{"compound": "monoclinic ScSb₇Se₁₂", "space_group": "C2/m, monoclinic", "system": "point defect Va_{Se}⁰, selenium-rich environment", "method": "ML-r²SCAN+rVV10", "ΔE_f [eV]": 1.6}
{"compound": "monoclinic H₂₁C₂₀N₁₃O₄", "space_group": "Cm, monoclinic", "system": "point defect Va_{C}⁰, carbon-rich environment", "method": "ML-r2SCAN", "ΔE_f [eV]": 0.1}
{"compound": "tetragonal SrMg₃SiN₄", "space_group": "I4₁/a, tetragonal", "system": "point defect Va_{N}⁰, nitrogen-rich environment", "method": "ML-r2SCAN", "ΔE_f [eV]": 4.6}
{"compound": "rhombohedral AlCrO₃", "space_group": "R3̄, rhombohedral", "system": "point defect Va_{O}⁰, oxygen-rich environment", "method": "ML-r²SCAN+U", "ΔE_f [eV]": 6.2}
{"compound": "cubic arsenious oxide", "space_group": "Fd3̄m, cubic", "system": "point defect Va_{O}⁰, oxygen-rich environment", "method": "ML-r2SCAN", "ΔE_f [eV]": 3.1}
{"compound": "SnS2", "space_group": "P63/mmc", "system": "neutral S vacancy, S-rich", "method": "ML-r²SCAN+rVV10", "ΔE_f [eV]": 2.0}
{"compound": "MgHgTe2", "space_group": "I-42d", "system": "neutral Mg vacancy, Mg-rich", "method": "ML-r²SCAN+rVV10", "ΔE_f [eV]": 3.6}
{"compound": "YNi2In3", "space_group": "Cmcm", "system": "neutral Y vacancy, Y-rich", "method": "ML-r2SCAN", "ΔE_f [eV]": 2.7}